Surrogate-model predictions (not simulated directly).

LaLuO3–Sr0.5Ca0.5HfO3 heterointerface (substrate: SrTi0.75Ge0.25O3(001)); an ML model of a dielectric-dependent hybrid + spin-orbit coupling (remark: this method failed a lab check); electron barrier from the first layer into the second -1.00 eV